Within ML-r2SCAN+rVV10, the (001) facet of CuSnRhSeS6 (No. 1) (from the bulk band edges) is found to have an ionization potential of 5.6 eV. The (10-12) facet of Ba5CuAs3 (No. 193) (from the bulk band edges) was studied in ML-hybrid DFT (HSE06), where its ionization potential equals 2.6 eV. The (111) surface of Si16BC14N (P-42m) (from the bulk band edges) was studied in ML-hybrid DFT (HSE06), where its ionization potential equals 5.8 eV. The (110) facet of ScF3 (No. 221) (from the bulk band edges) was studied in ML-r2SCAN+U, where its ionization potential equals 11.4 eV. The (221) surface of InMg2VO6 (Cmcm) (from the bulk band edges) was studied in ML-hybrid DFT (HSE06), where its ionization potential equals 8.4 eV. Within ML-hybrid DFT (HSE06), the (110) facet of Mg2V2O7 (No. 2) (from the bulk band edges) is found to have an ionization potential of 8.9 eV. Within ML-DFT (r2SCAN), the (101) surface of InAlN2 (I-42d) (from the bulk band edges) is found to have an ionization potential of 5.3 eV. Within ML-DFT (r2SCAN), the (0001) facet of Ac2O2Te (No. 164) (from the bulk band edges) is found to have an ionization potential of 3.9 eV.